A fitted model's guesses for materials that may not exist (not simulated directly)

compound, space group, system, method, remark, ε(0/-1) − E_v [eV]
YBa2SbO6, "I4/m, No. 87", C dopant on an O site, ML-DD-RSH-CAM, further charges may be stable, 4.42
HgCu2SiTe3S, "Cm, No. 8", Hg monovacancy, ML-r2SCAN+rVV10 with HSE06 band edges, further charges may be stable, 0.01
B3 BeTe, -, N dopant on a Te site, ML-HSE06 hybrid DFT, further charges may be stable, 0.08
Bi2S3, Pnma, O on Bi's site, ML-r2SCAN+rVV10 with HSE06 band edges, further charges may be stable, 0.86
calcium manganese zinc phosphide (CaMnZnP2), "Pna21, No. 33", Zn-on-P antisite, ML-HSE06 hybrid DFT, further charges may be stable, 0.93
Pb2Ti3O8, C2/m, Cr on Ti's site, ML-HSE06 hybrid DFT, further charges may be stable, 0.46
Ba2Nb2O7, Cmc21, Ta on Nb's site, ML-r2SCAN with HSE06 band edges, further charges may be stable, 4.13
lithium scandium telluride (LiScTe2), "R3m, No. 160", Sn dopant on a Te site, ML-HSE06 hybrid DFT, further charges may be stable, 0.65
Ac3ZnAlS7, P63, Ac on Zn's site, ML-r2SCAN with HSE06 band edges, further charges may be stable, 2.88
α-Li2O, -, Ho dopant on a Li site, ML-DD-RSH-CAM, further charges may be stable; 4f levels left out, 8.10
Al4GeO4, "Cmc21, No. 36", Ge-on-O antisite, ML-r2SCAN with HSE06 band edges, further charges may be stable, 2.10
SrYF5, C2/c, S on F's site, ML-HSE06 hybrid DFT, further charges may be stable, 4.51
AgAlO2, Pna21, Ti on Al's site, ML-r2SCAN with HSE06 band edges, further charges may be stable, 2.77
lanthanum copper magnesium selenide (LaCuMg2Se4), "Cmcm, No. 63", Fe dopant on a Cu site, ML-HSE06 hybrid DFT, further charges may be stable, 2.03
aluminum fluoride (AlF3), "R-3c, No. 167", S dopant on a F site, ML-HSE06 hybrid DFT, further charges may be stable, 6.66
bismuth aluminum selenide (BiAl2Se4), "P4/nnc, No. 126", As dopant on a Se site, ML-r2SCAN+rVV10 with HSE06 band edges, further charges may be stable, 0.83
SbAsTe3, R3m, As vacancy, ML-DD-RSH-CAM, further charges may be stable, 0.00
copper zinc indium sulfide (CuZn2InS4), "I-42m, No. 121", Cu monovacancy, ML-HSE06 hybrid DFT, further charges may be stable, 0.10
strontium molybdenum oxide (SrMoO4), "I41/a, No. 88", O interstitial, ML-r2SCAN with HSE06 band edges, further charges may be stable, 3.21
CaSeO4, "Pbcn, No. 60", Li dopant on a Ca site, ML-HSE06 hybrid DFT, further charges may be stable, 1.12
zinc tantalum nitride (Zn2TaN3), "Cmc21, No. 36", Zn-on-N antisite, ML-r2SCAN with HSE06 band edges, further charges may be stable, 2.67
Mg8Hg3ZrS12, P1, N on Mg's site, ML-r2SCAN with HSE06 band edges, further charges may be stable, 0.74
Tl3RbGe2F12, "P-6c2, No. 188", F monovacancy, ML-HSE06 hybrid DFT, further charges may be stable, 3.84
lanthanum silver bismuth sulfide (LaAg2BiS4), "P2/m, No. 10", S-on-Bi antisite, ML-r2SCAN with HSE06 band edges, further charges may be stable, 0.14
C20H14N2O2, "P21/c, No. 14", O interstitial, ML-r2SCAN with HSE06 band edges, further charges may be stable, 2.56
NaCa2Si3O9H, "P-1, No. 2", P dopant on a Si site, ML-HSE06 hybrid DFT, further charges may be stable, 5.42
Ga2S3, Imm2, Mg on Ga's site, ML-r2SCAN with HSE06 band edges, further charges may be stable, 0.79
RbNaTlBi, R3m, Rb vacancy, ML-r2SCAN+rVV10 with HSE06 band edges, further charges may be stable, 0.05
barium selenide (BaSe), "Fm-3m, No. 225", N dopant on a Se site, ML-HSE06 hybrid DFT, further charges may be stable, 1.81
calcium magnesium arsenide (CaMg2As2), "P-3m1, No. 164", Co dopant on a Mg site, ML-HSE06 hybrid DFT, further charges may be stable, 1.19
calcium aluminum phosphide (Ca3AlP3), "Pnma, No. 62", Ca-on-Al antisite, ML-HSE06 hybrid DFT, further charges may be stable, 0.11
YInO3, R32, F on O's site, ML-HSE06 hybrid DFT, further charges may be stable, 4.15